Estimates for ideal, clean interfaces

Formula, Theory, Remark, Work of separation [J/m²]
perovskite Ti3AlC(100) deposited on tetragonal Cu2ZnSnSe4(100), surrogate r2SCAN+rVV10, this method failed a lab check: work of separation, 2.6
TiO2(101) (rutile structure)–Ce(001) interface, surrogate r2SCAN+rVV10, this method failed a lab check: a work of adhesion's change between two substrates, 2.5
hexagonal CrSb(10-10) deposited on tetragonal BaZrN2(001), surrogate r2SCAN+rVV10, this method failed a lab check: work of separation, 0.8
Fm-3m Pt(111) on Pca21 Bi2MoO6(120), surrogate r2SCAN+rVV10, this method failed a lab check: work of separation, 1.1